# Approximate values from a learned model for materials that may not exist

ML-r2SCAN with HSE06 band edges gives Sr on β-Ga2O3(010) (remark: this method failed a lab check) an electron barrier of 0.1 eV.

ML-r2SCAN with HSE06 band edges gives the V$_3$Pd/AlN(000-1) interface (remark: this method failed a lab check) an electron barrier of 2.2 eV.

ML-r2SCAN with HSE06 band edges gives the ScNi$_2$Ga/AlGaN$_2$(10-10) interface (remark: this method failed a lab check) an electron barrier of 1.7 eV.

ML-r2SCAN with HSE06 band edges gives the NbCr$_2$/GaAs(110) interface (remark: this method failed a lab check) an electron barrier of 0.5 eV.

ML-r2SCAN with HSE06 band edges gives the InBi/c-BN(110) interface (remark: this method failed a lab check) an electron barrier of 2.3 eV.

ML-r2SCAN with HSE06 band edges gives the ScNiSi/Ga$_2$AsP(110) interface (remark: this method failed a lab check) an electron barrier of 0.9 eV.

ML-r2SCAN with HSE06 band edges gives the ZrRuSi/Si(110) interface (remark: this method failed a lab check) an electron barrier of 0.3 eV.

ML-r2SCAN with HSE06 band edges predicts that the GdB$_2$/GaAs(110) interface (remark: this method failed a lab check; 4f levels left out) has an electron barrier of 0.5 eV.

ML-r2SCAN with HSE06 band edges gives the VB/AlGaN$_2$(000-1) interface (remark: this method failed a lab check) an electron barrier of 1.2 eV.

ML-r2SCAN with HSE06 band edges predicts that the Ti$_3$Cu$_4$/O-terminated diamond(110) interface (remark: this method failed a lab check) has an electron barrier of 3.1 eV.

ML-r2SCAN with HSE06 band edges predicts that Ag3Sb on Ge(001) (remark: this method failed a lab check) has an electron barrier of 0.6 eV.

ML-r2SCAN with HSE06 band edges gives the Pt$_3$In/diamond(111) interface (remark: this method failed a lab check) an electron barrier of 4.3 eV.

ML-r2SCAN with HSE06 band edges gives the NiZn/AlP(110) interface (remark: this method failed a lab check) an electron barrier of 0.7 eV.

ML-r2SCAN with HSE06 band edges gives the RuO$_2$/InAlAs$_2$(001) interface (remark: this method failed a lab check) an electron barrier of 0.9 eV.

ML-r2SCAN with HSE06 band edges gives the Pt$_5$Ga$_3$/c-BN(110) interface (remark: this method failed a lab check) an electron barrier of 2.7 eV.

ML-r2SCAN with HSE06 band edges gives the W$_2$B/4H-SiC(0001) interface (remark: this method failed a lab check) an electron barrier of 1.2 eV.

ML-r2SCAN with HSE06 band edges predicts that the HfMo$_2$/Si(001) interface, with Li segregated at the interface (remark: this method failed a lab check) has an electron barrier of 0.3 eV.

ML-r2SCAN with HSE06 band edges predicts that the NbCrN/GaN(000-1) interface (remark: this method failed a lab check) has an electron barrier of 0.9 eV.

ML-r2SCAN with HSE06 band edges gives the Ti$_3$Ir/Ge(110) interface (remark: this method failed a lab check) an electron barrier of 0.5 eV.

ML-r2SCAN with HSE06 band edges predicts that the Hf$_3$Ge$_2$/ZnO(000-1) interface (remark: this method failed a lab check) has an electron barrier of 0.2 eV.

ML-r2SCAN with HSE06 band edges predicts that the W$_5$Si$_3$/β-Ga$_2$O$_3$(100) interface (remark: this method failed a lab check) has an electron barrier of 0.5 eV.

ML-r2SCAN with HSE06 band edges gives CaSi on 4H-SiC(0001) (remark: this method failed a lab check) an electron barrier of 0.8 eV.

ML-r2SCAN with HSE06 band edges gives the Ta$_2$Si/diamond(110) interface (remark: this method failed a lab check) an electron barrier of 4.4 eV.

ML-r2SCAN with HSE06 band edges gives FeZn13 on SiGe(110) (remark: this method failed a lab check) an electron barrier of 0.7 eV.

ML-r2SCAN with HSE06 band edges gives the CoAl/InP(001) interface (remark: this method failed a lab check) an electron barrier of 0.3 eV.

ML-r2SCAN with HSE06 band edges gives the WGe$_2$/AlSb(110) interface (remark: this method failed a lab check) an electron barrier of 0.9 eV.

ML-r2SCAN with HSE06 band edges gives the ZrVSi/O-terminated diamond(001) interface (remark: this method failed a lab check) an electron barrier of 3.4 eV.

ML-r2SCAN with HSE06 band edges predicts that VPt2 on 4H-SiC(000-1) (remark: this method failed a lab check) has an electron barrier of 1.1 eV.

ML-r2SCAN with HSE06 band edges predicts that the YGa/AlN(0001) interface (remark: this method failed a lab check) has an electron barrier of 2.3 eV.

ML-r2SCAN with HSE06 band edges gives the ScAu/GaSb(001) interface (remark: this method failed a lab check) an electron barrier of 0.2 eV.

ML-r2SCAN with HSE06 band edges gives the Mg$_2$La/ZnO(000-1) interface (remark: this method failed a lab check) an electron barrier of -0.2 eV.

ML-r2SCAN with HSE06 band edges predicts that the TiPdGe/β-Ga$_2$O$_3$(001) interface (remark: this method failed a lab check) has an electron barrier of 0.1 eV.